Machine-learning estimates, not calculations

With surrogate r2SCAN+rVV10, we obtain for a L21 Co2MnSn(100)/cubic BaO(100) junction (remark: this method failed a lab check: work of separation) a work of separation of 1.37 J m⁻².
With surrogate r2SCAN+rVV10, we obtain for a hexagonal BaNiO3(11-20)/tetragonal PtS(001) junction a work of separation of 0.75 J m⁻².
Calculations on a cubic Ni3Ge(110)/A15 W(110) junction with surrogate r2SCAN+rVV10 yield a work of separation of 5.73 J m⁻².
Calculations on a hexagonal Ta2GaC(0001)/hexagonal Hf5Ge3(0001) junction with surrogate r2SCAN+rVV10 yield a work of separation of 4.37 J m⁻².
With surrogate r2SCAN+rVV10, we obtain for a tetragonal BAsO4(100)/orthorhombic Ag2GeO3(001) junction a work of separation of 1.61 J m⁻².
With surrogate r2SCAN+rVV10, we obtain for C2/m TiO(20-1) on P42/mnm GeO2(100) (remark: this method failed a lab check: work of separation) a work of separation of 2.35 J m⁻².
Calculations on a tetragonal HfH2(101)/tetragonal LaOF(101) junction with surrogate r2SCAN+rVV10 (remark: this method failed a lab check: work of separation) yield a work of separation of 0.84 J m⁻².
With surrogate r2SCAN+rVV10, we obtain for a cubic LaSb(100)/tetragonal V8N(100) junction a work of separation of 2.44 J m⁻².
With surrogate r2SCAN+rVV10, we obtain for CuPd(110) on YTaO4(010) (M′-fergusonite structure) (remark: this method failed a lab check: a work of adhesion's change between two substrates) a work of separation of 0.96 J m⁻².
With surrogate r2SCAN+rVV10, we obtain for R-3m PtCoO2(0001) on P4/mmm TiAl(001) a work of separation of 7.89 J m⁻².
With surrogate r2SCAN+rVV10, we obtain for a monoclinic MgV2O6(10-1)/hexagonal SrAgP(10-10) junction a work of separation of 0.54 J m⁻².
With surrogate r2SCAN+rVV10, we obtain for P63/mmc Tl(0001) on P6/mmm TaB2(10-11) a work of separation of 1.24 J m⁻².
With surrogate r2SCAN+rVV10, we obtain for a cubic LiI(110)/stannite-type Cu2CdGeTe4(110) junction a work of separation of 0.45 J m⁻².
With surrogate r2SCAN+rVV10, we obtain for a cubic GaAs(111)A/rhombohedral NaHoS2(0001) junction a work of separation of 0.6 J m⁻².
Calculations on an orthorhombic Ni2Si(001)/tetragonal Nb5Te4(110) junction with surrogate r2SCAN+rVV10 yield a work of separation of 1.75 J m⁻².
With surrogate r2SCAN+rVV10, we obtain for an orthorhombic MoGe2(001)/rutile-type IrO2(100) junction a work of separation of 3.24 J m⁻².
Calculations on Cmcm BaPd(010) on Fm-3m DyH2(111) with surrogate r2SCAN+rVV10 yield a work of separation of 0.79 J m⁻².
Calculations on a tetragonal Ta4N5(001)/tetragonal Nb4N5(001) junction with surrogate r2SCAN+rVV10 yield a work of separation of 2.86 J m⁻².
With surrogate r2SCAN+rVV10, we obtain for Fm-3m Co(111) on Pnma Fe3C(010) a work of separation of 5.21 J m⁻².
Calculations on P6/mmm AlB2(0001) on Fm-3m HgPo(100) with surrogate r2SCAN+rVV10 yield a work of separation of 1.38 J m⁻².
Calculations on Fm-3m Rh(111) on Pnma BaCu2S2(101) with surrogate r2SCAN+rVV10 (remark: this method failed a lab check: work of separation) yield a work of separation of 2.1 J m⁻².
Calculations on Fm-3m ZrN(100) on P42/mnm MgTa2O6(100) with surrogate r2SCAN+rVV10 (remark: this method failed a lab check: work of separation) yield a work of separation of 1.29 J m⁻².
Calculations on an orthorhombic Pd3S(001)/bct In(110) junction with surrogate r2SCAN+rVV10 yield a work of separation of 2.62 J m⁻².
With surrogate r2SCAN+rVV10, we obtain for a cubic AuZn(111)/cubic PbTiO3(110) junction (remark: this method failed a lab check: work of separation) a work of separation of 1.16 J m⁻².
Calculations on a trigonal Sb2Te(0001)/face-centered cubic Ag(111) junction with surrogate r2SCAN+rVV10 yield a work of separation of 1.01 J m⁻².
With surrogate r2SCAN+rVV10, we obtain for a tetragonal W2B(211)/orthorhombic CoB(210) junction a work of separation of 5.13 J m⁻².
With surrogate r2SCAN+rVV10, we obtain for Al3Sc(111) on TaN(10−11) (ε-TaN structure) (remark: this method has passed no lab check, and failed one on pairs that react) a work of separation of 2.72 J m⁻².
With surrogate r2SCAN+rVV10, we obtain for a hexagonal Ru(10-10)/tetragonal Mo5Ge3(110) junction a work of separation of 4.79 J m⁻².
With surrogate r2SCAN+rVV10, we obtain for a rosiaite-type PbSb2O6(10-12)/anosovite-type Ta3N5(110) junction a work of separation of 1.47 J m⁻².
Calculations on a face-centered cubic Au(110)/loellingite FeAs2(101) junction with surrogate r2SCAN+rVV10 (remark: this method failed a lab check: work of separation) yield a work of separation of 1.93 J m⁻².
With surrogate r2SCAN+rVV10, we obtain for a cubic YSb(100)/rhombohedral Ca2Pt3O8(0001) junction (remark: this method failed a lab check: work of separation) a work of separation of 1.3 J m⁻².
Calculations on I4/mmm NbPd3(101) on Fm-3m LiI(111) with surrogate r2SCAN+rVV10 (remark: this method failed a lab check: work of separation) yield a work of separation of 1.04 J m⁻².